{"compound": "YCrTeO6", "space_group": "P-31c", "system": "Y migration by the vacancy mechanism, charge: 3, path: the easiest", "method": "ML-HSE06 on a learned potential's paths", "migration barrier [eV]": 3.58}
{"compound": "a-Si23.3Sc9.9La2.1O64.7", "method": "ML-HSE06", "remark": "a learned potential made the glass", "estimated gap with tail states [eV]": 5.69}
{"compound": "SrScAgTeS2", "space_group": "Cmcm", "method": "ML-r²SCAN and r²SCAN+rVV10", "electronic permittivity": 7.49}
{"compound": "P63/mmc Ru(0001) on Pmn21 Te2SO7(110)", "method": "ML-r²SCAN+rVV10", "remark": "this method failed a lab check", "work of separation [J/m²]": 1.21}